Zr5Ge3O16 (C2, No. 5) was studied in ML-HSE06, where its predicted band-gap energy equals 5.74 eV. Within ML-r²SCAN+rVV10 with HSE06 band edges, Cmce P(010) on F-43m GaP(110) is found to have a valence band offset (P relative to GaP) of 1.04 eV.